Rough figures, taken from calculations and perturbed at random.

Evaluating the conduction band lineup (YOI measured from SnS$_{2}$) for YOI on SnS2 with approximate r2SCAN+rVV10 with HSE06 band edges gives 2.64 eV.
[approximate r2SCAN+rVV10 with HSE06 band edges] The conduction band lineup (Mo$_{0.75}$W$_{0.25}$Te$_{2}$ measured from PtSTe) for a Mo$_{0.75}$W$_{0.25}$Te$_{2}$/PtSTe van der Waals heterostructure is about -0.7 eV.
The approximate r2SCAN+rVV10 with HSE06 band edges value of the conduction band lineup (HfNBr measured from PtSe$_{2}$) for HfNBr on PtSe2 is about -0.17 eV.
For SiH on HfNBr, we find the approximate r2SCAN+rVV10 with HSE06 band edges conduction band lineup (SiH measured from HfNBr) to be 1.43 eV.
The approximate r2SCAN+rVV10 with HSE06 band edges prediction for the conduction band lineup (BiTeI measured from BiTeCl) of a BiTeI/BiTeCl van der Waals heterostructure is 0.65 eV.
With the approximate r2SCAN+rVV10 with HSE06 band edges functional, the conduction band lineup (HfSe$_{3}$ measured from BiOBr) for a HfSe$_{3}$/BiOBr van der Waals heterostructure works out to 0.33 eV.
Within the approximate r2SCAN+rVV10 with HSE06 band edges approximation, the conduction band lineup (GaSe measured from antimonene) for GaSe on antimonene takes the value 0.3 eV.
Applied to a WS$_{2}$/SnSb$_{2}$Te$_{4}$ van der Waals heterostructure, approximate r2SCAN+rVV10 with HSE06 band edges gives the conduction band lineup (WS$_{2}$ measured from SnSb$_{2}$Te$_{4}$) as 1.0 eV.
The conduction band lineup (Bi$_{2}$Te$_{2}$S measured from MoSe$_{2}$) that approximate r2SCAN+rVV10 with HSE06 band edges assigns to a Bi$_{2}$Te$_{2}$S/MoSe$_{2}$ van der Waals heterostructure is about -1.37 eV.
Approximate r2SCAN+rVV10 with HSE06 band edges | a GeS/BiOI van der Waals heterostructure | conduction band lineup (GeS measured from BiOI) | about 1.66 eV
If approximate r2SCAN+rVV10 with HSE06 band edges is used for an InSe/WSTe van der Waals heterostructure, the resulting conduction band lineup (InSe measured from WSTe) is about -1.05 eV.
Based on approximate r2SCAN+rVV10 with HSE06 band edges, the conduction band lineup (Mo$_{0.75}$W$_{0.25}$Te$_{2}$ measured from HfS$_{2}$) for a Mo$_{0.75}$W$_{0.25}$Te$_{2}$/HfS$_{2}$ van der Waals heterostructure (remark: unreliable, as it has next to no gap) is estimated at about 0.91 eV.
Next is a MoTe$_{2}$/CdPSe$_{3}$ van der Waals heterostructure, where approximate r2SCAN+rVV10 with HSE06 band edges puts the conduction band lineup (MoTe$_{2}$ measured from CdPSe$_{3}$) at about 0.39 eV.
If you need the conduction band lineup (SnS measured from MoTeSe) for SnS on MoTeSe, approximate r2SCAN+rVV10 with HSE06 band edges gives about 1.52 eV.
